Machine-learning estimates, not calculations

{"compound": "Pm-3n Nb3Sn(100) on Cmcm HfSi2(010)", "method": "ML-r²SCAN+rVV10", "separation work [J/m^2]": 4.2}
{"compound": "film of orthorhombic ZrPtGe (100) on orthorhombic PtGe (001)", "method": "ML-r²SCAN+rVV10", "separation work [J/m^2]": 3.3}
{"compound": "film of rhombohedral RbYS2 (0001) on tetragonal PrOI (001)", "method": "ML-r²SCAN+rVV10", "separation work [J/m^2]": 0.2}
{"compound": "interface between Sc (0001) and CaTiO3 (001)", "method": "ML-r²SCAN+rVV10", "remark": "this method failed a lab check: a work of adhesion's change between two substrates", "ideal work of separation (W_sep) [J/m^2]": 2.6}
{"compound": "Im-3m Ta(110) on I4/mmm In(101)", "method": "ML-r²SCAN+rVV10", "separation work [J/m^2]": 2.8}
{"compound": "film of orthorhombic MgB4 (001) on tetragonal KInTe2 (110)", "method": "ML-r²SCAN+rVV10", "separation work [J/m^2]": 1.1}
{"compound": "Cmcm VB(001) on I4/mmm MoSi2(101)", "method": "ML-r²SCAN+rVV10", "separation work [J/m^2]": 4}
{"compound": "film of hexagonal Co (10-10) on orthorhombic Rb2ZnCl4 (011)", "method": "ML-r²SCAN+rVV10", "remark": "this method failed a lab check: work of separation", "separation work [J/m^2]": 0.6}
{"compound": "film of cubic TiC (100) on D03 Fe3Al (100)", "method": "ML-r²SCAN+rVV10", "separation work [J/m^2]": 3.6}
{"compound": "film of pyrochlore Bi2Ir2O7 (111) on trigonal HfSe2 (0001)", "method": "ML-r²SCAN+rVV10", "remark": "this method failed a lab check: work of separation", "separation work [J/m^2]": 0.9}
{"compound": "film of rhombohedral LiPb (10-11) on fluorite CaF2 (110)", "method": "ML-r²SCAN+rVV10", "remark": "this method failed a lab check: work of separation", "separation work [J/m^2]": 0.9}
{"compound": "film of CrB-type NiB (010) on FeB-type ZrGe (001)", "method": "ML-r²SCAN+rVV10", "separation work [J/m^2]": 2.2}
{"compound": "film of tetragonal AlInAs2 (100) [zincblende (110)] on cubic CsF (100)", "method": "ML-r²SCAN+rVV10", "separation work [J/m^2]": 0.3}
{"compound": "film of cubic Ir (111) on spinel ZnAl2S4 (111)", "method": "ML-r²SCAN+rVV10", "remark": "this method failed a lab check: work of separation", "separation work [J/m^2]": 1.9}
{"compound": "film of hexagonal LaSeF (10-10) on trigonal Pr2O2Se (01-11)", "method": "ML-r²SCAN+rVV10", "separation work [J/m^2]": 0.8}
{"compound": "film of fcc Rh (111) on orthorhombic HfTe5 (010)", "method": "ML-r²SCAN+rVV10", "separation work [J/m^2]": 1.4}